{"compound": "tetragonal KNaLaNbO₅", "space_group": "P4/nmm, No. 129", "system": "dysprosium substituting for lanthanum, in the growth that favours it most", "method": "ML-r2SCAN with HSE06 band edges", "remark": "further charges may be stable", "formation energy (EF = Eg/2) [eV]": 0.4}
{"compound": "tetragonal K₅CaIn₂SiAgS₉", "space_group": "I4̄, No. 82", "method": "ML-r²SCAN", "r2SCAN high-frequency relative permittivity": 4.1}
{"compound": "PdBi₂/ML WSSe (Se side down) contact", "method": "ML-r2SCAN+rVV10 with HSE06 band edges", "remark": "this method failed a lab check", "n-type Schottky barrier height [eV]": 0.7}
{"compound": "orthorhombic NbTePd", "space_group": "Pmmn, No. 59", "method": "ML-r²SCAN", "E_f [eV per atom]": -0.4}
{"compound": "CuHg2AlTe4", "space_group": "I-42m", "method": "ML-HSE06 with spin-orbit coupling where it matters, averaged at 300 K, over all directions", "avg. mh* at the HSE06 level [mₑ]": 0.5}
{"compound": "HfZrMo4N8", "space_group": "Pmmn", "method": "ML-r²SCAN", "shear elastic modulus [GPa]": 162}
{"compound": "cobalt aluminide (110)/RbSmS₂(0001) interface", "method": "ML-r2SCAN+rVV10 with HSE06 band edges", "remark": "this method failed a lab check; 4f levels left out", "n-type Schottky barrier height [eV]": 2.9}
{"compound": "K2HgO2", "space_group": "I4/mmm", "method": "ML-r2SCAN+U", "remark": "without LO-TO splitting", "maximum zone-center phonon frequency (no LO-TO splitting) [1/cm]": 620}
{"compound": "interface of gallium arsenide with InₓAl₁₋ₓP (x = 0.0625) grown on AlAs₀.₂₅P₀.₇₅(001)", "method": "ML-HSE06 with spin–orbit coupling", "remark": "this method failed a lab check", "conduction band offset (second layer relative to the first layer) [eV]": -0.4}
{"compound": "orthorhombic La₆ZnBi₂ (101) surface", "space_group": "Amm2, No. 38", "method": "ML-GGA-PBEsol", "surface energy per unit area [J m⁻²]": 0.8}
{"compound": "cubic Mn₂Al₂O₇", "space_group": "Fd3̄m, No. 227", "method": "ML-r2SCAN+U", "compression modulus [GPa]": 256}
{"compound": "Ta9TiNb2Sn6", "space_group": "C2", "method": "ML-r²SCAN", "compression modulus [GPa]": 172}